In place of calculations or measurements, all entries below give a machine-learned model's estimate of what the named method would yield. Some random noise has been added.

System: substitutional Br on the O site directly beside Pt on the Hf sublattice in HfZrO4; functional: ML-HSE06; complex binding energy (sum of the two neutral formation energies minus that of the neutral pair): about 5.4 eV.
Evaluating the interfacial dopant segregation energy for B on the Si sublattice located at the Si(111)/Pt2Si (ThH2 type) boundary (remark: an idealized interface) with ML-r2SCAN gives 0.69 eV.
Result for the Fe-on-Ge substitution directly beside an extra Zn atom between lattice sites in Ge (Fd-3m), ML-HSE06 level, neutral complex binding energy: about 2.11 eV.
Going by ML-HSE06, the defect-defect binding energy for Cu on the Mo sublattice adjacent to Sr at a site normally held by Mo in monolayer MoSe2 (remark: all defects neutral) should be about 1.1 eV.
According to ML-r2SCAN+rVV10, the impurity-modified work of separation for Pt3Sn(111) on CaF2(111) (fluorite structure) with 6.7 atoms/nm² of F between them (remark: this method failed a lab check: a work of adhesion's change between two substrates) equals 0.5 J/m².
Entry for a single Ta interstitial trapped by the dopant-decorated vacancy InV in Si (Fd-3m) (remark: all defects neutral): ML-HSE06 interstitial trapping energy = 2.2 eV.
ML-r2SCAN+rVV10 relaxed work of adhesion for a film of Rh(111) on CuAl2-type Ni2B(101) with Cl impurities at 1.3e15 cm⁻² at the interface (remark: this method has passed no lab check, and failed one on pairs that react): 2.0 J/m2.
Modelling W(110) bonded to SiO2(0001) (quartz structure) with an amount of S equivalent to 3/4 ML in between (remark: this method failed a lab check: a work of adhesion's change between two substrates) with ML-r2SCAN+rVV10, one finds that the relaxed interfacial work of separation is 0.4 J/m2.
The cluster binding energy (isolated neutral vacancy and dopants minus the neutral cluster) obtained with ML-HSE06 for a dopant-vacancy complex of composition Bi2CV in germanium is 3.9 eV.
For Ge containing a single Ag atom replacing Ge and interstitial Fe as nearest neighbours, the binding energy (neutral pair relative to its separate neutral parts, positive if bound) expected from ML-HSE06 is 1.26 eV.
Our ML-r2SCAN+rVV10 estimate of the interfacial work of separation (both surfaces relaxed, impurity retained by the one that binds it more strongly) for the Rh(111)/BeAl2O4(100) (olivine structure) interface after the addition of 13.5 atoms/nm² of Al (remark: this method failed a lab check: a work of adhesion's change between two substrates) is 1.75 J/m².
When the Os(0001)/β-gallia-type Ga2O3(100) interface after the addition of 1.9e14 Cl atoms per square centimetre (remark: not checked against measurements) is treated with ML-r2SCAN, the work of separation is about 0.30 J/m2.
